Estimates from a network trained on simulations for materials that may not exist:

## indium orthophosphate (space group C2/m)
ML-r²SCAN+rVV10 results
density of states effective mass for electrons: 0.43 mₑ

## YTiFe2C (space group F-43m), V_{Fe}^{0} defect, Fe-rich
ML-DFT-r2SCAN results
ΔE_f without atomic relaxation: 1.37 eV

## Sr2AuCa7 (space group P-4m2)
ML-DFT-r2SCAN results
interband contribution to ε_2 at 5 eV: 2.67

## interface between CuZn(110) and WB(110)
ML-r²SCAN+rVV10 results
remark: this method failed a lab check
contact angle (CA): 27 °

## Hf3Cd2 (space group P42/mnm)
ML-DFT-r2SCAN results
vibrational free energy at 600 K: -219 meV/atom

## SbOF3 (space group Cmcm)
ML-DFT-HSE06 results
predicted band-gap energy (incl. SOC): 3.61 eV

## La2TbScSb2As2 (space group P4/mmm)
ML-r²SCAN+rVV10 results
density of electronic states at ε_F: 0.099 per eV per atom

## C5H8N4O3 (space group I41)
ML-r²SCAN+rVV10 results
atomic volume: 8.87 Å^3/atom